Output of a DFT surrogate for known or invented materials:

Rb2NaNpF6 (Fm-3m) by ML-r2SCAN+rVV10 shifted to the HSE06 gap => E<sub>onset</sub> (direct absorption, α = 10/μm) 6.39 eV
Sr<sub>2</sub>SnO<sub>4</sub> (P4<sub>2</sub>/ncm) by ML-r2SCAN shifted to the HSE06 gap => E<sub>onset</sub> (direct absorption, α = 10/μm) 5.67 eV
CaGeS<sub>2</sub> (Pmc2<sub>1</sub>) by ML-r2SCAN shifted to the HSE06 gap => E<sub>onset</sub> (direct absorption, α = 10/μm) 1.95 eV
RbU(AsO<sub>4</sub>)<sub>2</sub> (P-3m1) by ML-r2SCAN+U shifted to the HSE06 gap => E<sub>onset</sub> (direct absorption, α = 10/μm) 5.00 eV
Rb<sub>2</sub>PtBr<sub>3</sub>Cl (Amm2) by ML-r2SCAN+rVV10 shifted to the HSE06 gap => E<sub>onset</sub> (direct absorption, α = 10/μm) 4.80 eV
CaHgF<sub>2</sub> (R-3m) by ML-r2SCAN shifted to the HSE06 gap + spin-orbit coupling => E<sub>onset</sub> (direct absorption, α = 10/μm) 2.40 eV
B<sub>10</sub>H<sub>18</sub>O<sub>5</sub> (C2) by ML-r2SCAN+rVV10 shifted to the HSE06 gap => E<sub>onset</sub> (direct absorption, α = 10/μm) 7.71 eV
C5H6Cl3GeN (P21/c) by ML-r2SCAN+rVV10 shifted to the HSE06 gap => E<sub>onset</sub> (direct absorption, α = 10/μm) 4.32 eV
Fr7Cs8KZn7S15 (P21/c) by ML-r2SCAN+rVV10 shifted to the HSE06 gap => E<sub>onset</sub> (direct absorption, α = 10/μm) 4.18 eV
K<sub>5</sub>CoC<sub>6</sub>N<sub>12</sub> (C2/c) by ML-r2SCAN shifted to the HSE06 gap => E<sub>onset</sub> (direct absorption, α = 10/μm) 5.19 eV
Ni<sub>3</sub>GeO<sub>5</sub> (R-3m) by ML-r2SCAN+U+rVV10 shifted to the HSE06 gap => E<sub>onset</sub> (direct absorption, α = 10/μm) 5.03 eV
RbNaH2 (R-3m) by ML-r2SCAN shifted to the HSE06 gap => E<sub>onset</sub> (direct absorption, α = 10/μm) 4.66 eV
ZnCa4Se5 (C2/m) by ML-r2SCAN+rVV10 shifted to the HSE06 gap => E<sub>onset</sub> (direct absorption, α = 10/μm) 3.78 eV
MoScF5 (C2/m) by ML-r2SCAN+U shifted to the HSE06 gap => E<sub>onset</sub> (direct absorption, α = 10/μm) 5.69 eV
K<sub>2</sub>MgAs<sub>4</sub>O<sub>12</sub> (Cc) by ML-r2SCAN shifted to the HSE06 gap => E<sub>onset</sub> (direct absorption, α = 10/μm) 6.27 eV
C<sub>14</sub>H<sub>15</sub>ITm<sub>4</sub>S (P-1) by ML-r2SCAN+rVV10 shifted to the HSE06 gap => E<sub>onset</sub> (direct absorption, α = 10/μm) 4.09 eV
Ca<sub>2</sub>TiO<sub>2</sub>Se<sub>2</sub> (C2/m) by ML-r2SCAN shifted to the HSE06 gap => E<sub>onset</sub> (direct absorption, α = 10/μm) 2.60 eV
CaAs<sub>2</sub>S<sub>4</sub> (P-62c) by ML-r2SCAN+rVV10 shifted to the HSE06 gap => E<sub>onset</sub> (direct absorption, α = 10/μm) 2.72 eV
LaBiAl<sub>2</sub>O<sub>6</sub> (Imm2) by ML-r2SCAN shifted to the HSE06 gap => E<sub>onset</sub> (direct absorption, α = 10/μm) 5.20 eV
ordered Mg<sub>1.5</sub>Zn<sub>0.5</sub>TeO (P2<sub>1</sub>/c) by ML-r2SCAN+rVV10 shifted to the HSE06 gap => E<sub>onset</sub> (direct absorption, α = 10/μm) 3.47 eV
Mg10Cu2Sb8P12Ru3 (P1) by ML-r2SCAN+rVV10 shifted to the HSE06 gap => E<sub>onset</sub> (direct absorption, α = 10/μm) 1.62 eV
KY(CO3)2 (R3m) by ML-r2SCAN shifted to the HSE06 gap => E<sub>onset</sub> (direct absorption, α = 10/μm) 7.83 eV
BiSbSe<sub>3</sub> (C2/m) by ML-r2SCAN+rVV10 shifted to the HSE06 gap => E<sub>onset</sub> (direct absorption, α = 10/μm) 1.61 eV
CsKGeI4 (I4mm) by ML-r2SCAN+rVV10 shifted to the HSE06 gap => E<sub>onset</sub> (direct absorption, α = 10/μm) 2.01 eV
K<sub>4</sub>Cs<sub>2</sub>TiGe<sub>4</sub>O<sub>13</sub> (P4nc) by ML-r2SCAN shifted to the HSE06 gap => E<sub>onset</sub> (direct absorption, α = 10/μm) 6.23 eV
Sn4H6N6S3 (C2/c) by ML-r2SCAN+rVV10 shifted to the HSE06 gap => E<sub>onset</sub> (direct absorption, α = 10/μm) 3.39 eV
Gd<sub>2</sub>ZnY<sub>2</sub>O<sub>7</sub> (P-42<sub>1</sub>m) by ML-r2SCAN shifted to the HSE06 gap => E<sub>onset</sub> (direct absorption, α = 10/μm) 5.96 eV
Ca<sub>6</sub>ReSiH<sub>9</sub> (P6<sub>3</sub>mc) by ML-r2SCAN shifted to the HSE06 gap => E<sub>onset</sub> (direct absorption, α = 10/μm) 2.08 eV
C10H7NO (P-1) by ML-r2SCAN+rVV10 shifted to the HSE06 gap => E<sub>onset</sub> (direct absorption, α = 10/μm) 3.41 eV
BaCdNiF<sub>7</sub> (P2<sub>1</sub>/c) by ML-r2SCAN+U shifted to the HSE06 gap => E<sub>onset</sub> (direct absorption, α = 10/μm) 3.92 eV
C14H12Co3Br2O12 (P-1) by ML-r2SCAN+rVV10 shifted to the HSE06 gap => E<sub>onset</sub> (direct absorption, α = 10/μm) 4.52 eV
Rb3Na4SrBe4F17 (C2/c) by ML-r2SCAN shifted to the HSE06 gap => E<sub>onset</sub> (direct absorption, α = 10/μm) 10.23 eV